Properties predicted by machine learning:

formula, space group, system, functional, result
Hg3Cd4Se4S3, I-4m2, temperature: 300, ML-r2SCAN+rVV10, mean lattice thermal conductivity with one isotope of each element at 300 K by the Boltzmann equation in r2SCAN 0.61 W/(m K)
Ca1 S3 Zn2, "Imm2, orthorhombic", -, ML-r2SCAN+rVV10, mean lattice thermal conductivity with one isotope of each element at 300 K by the Boltzmann equation in r2SCAN 4.8 W/(m K)
As4 Nb2 O18 Sr3, "P-1, triclinic", at 300 K, ML-r2SCAN meta-GGA, isotopically pure lattice thermal conductivity 1.35 W/(m K)
Ba1 Cd1 S2, "Pna21, orthorhombic", temperature: 300, ML-r2SCAN+rVV10, mean lattice thermal conductivity with one isotope of each element at 300 K by the Boltzmann equation in r2SCAN 1.08 W/(m K)
La4 O8 Te1, "C2/c, monoclinic", at 300 K, ML-r2SCAN meta-GGA, isotopically pure lattice thermal conductivity 2.92 W/(m K)
In1 Mg2 Na1 S10 Zn6, "R-3m, rhombohedral", -, ML-r2SCAN+rVV10, mean lattice thermal conductivity with one isotope of each element at 300 K by the Boltzmann equation in r2SCAN 6.6 W/(m K)
Ba1 In2 O6 Sr2, "I4/mmm, tetragonal", at 300 K, ML-r2SCAN meta-GGA, isotopically pure lattice thermal conductivity 2.22 W/(m K)
Ba1 In2 O4, "Pnma, orthorhombic", at 300 K, ML-r2SCAN meta-GGA, isotopically pure lattice thermal conductivity 6.4 W/(m K)
O4 P2 Sn3, "P3, trigonal", at 300 K, ML-r2SCAN meta-GGA, isotopically pure lattice thermal conductivity 2.32 W/(m K)
RuB31N32, Imm2, -, ML-r2SCAN meta-GGA, mean lattice thermal conductivity with one isotope of each element at 300 K by the Boltzmann equation in r2SCAN 112 W/(m K)
Rb2Ag4Be2O5, P42/mnm, at 300 K, ML-r2SCAN meta-GGA, isotopically pure lattice thermal conductivity 1.30 W/(m K)
Ba2FeYO5, P21/m, at 300 K, ML-r2SCAN+U, isotopically pure lattice thermal conductivity 1.91 W/(m K)
Li2 O2 Sn1, "C2/c, monoclinic", at 300 K, ML-r2SCAN meta-GGA, isotopically pure lattice thermal conductivity 4.3 W/(m K)
Cd2GeSe4, I-4, at 300 K, ML-r2SCAN+rVV10, isotopically pure lattice thermal conductivity 3.3 W/(m K)
Cd1 Co2 Ni1 O16 V4, "P21, monoclinic", at 300 K, ML-r2SCAN+U, isotopically pure lattice thermal conductivity 2.73 W/(m K)
Cd2P2S7·2H2O, "P-1, triclinic", at 300 K, ML-r2SCAN meta-GGA, isotopically pure lattice thermal conductivity 1.03 W/(m K)
Ga2 S3 Si2 Te2, "F-43m, cubic", -, ML-r2SCAN+rVV10, mean lattice thermal conductivity with one isotope of each element at 300 K by the Boltzmann equation in r2SCAN 3.8 W/(m K)
Ba3 Bi2 Mg3 N2, "P63/mmc, hexagonal", at 300 K, ML-r2SCAN+rVV10, isotopically pure lattice thermal conductivity 2.38 W/(m K)
Rb3FeBr5, Ibam, at 300 K, ML-r2SCAN+U, isotopically pure lattice thermal conductivity 0.36 W/(m K)
bismuth orthovanadate (BiVO4), "I41/a, tetragonal", at 300 K, ML-r2SCAN meta-GGA, isotopically pure lattice thermal conductivity 1.71 W/(m K)
Ga1 Mn1 S2, "Pm, monoclinic", at 300 K, ML-r2SCAN+rVV10, isotopically pure lattice thermal conductivity 4.4 W/(m K)
Ga2 Ge1 O5, "P1, triclinic", at 300 K, ML-r2SCAN meta-GGA, isotopically pure lattice thermal conductivity 7.9 W/(m K)
In1 P3 Rb6, "P1, triclinic", at 300 K, ML-r2SCAN+rVV10, isotopically pure lattice thermal conductivity 0.42 W/(m K)
C6H12CoN8O8, "P-1, triclinic", at 300 K, ML-r2SCAN meta-GGA, isotopically pure lattice thermal conductivity 1.91 W/(m K)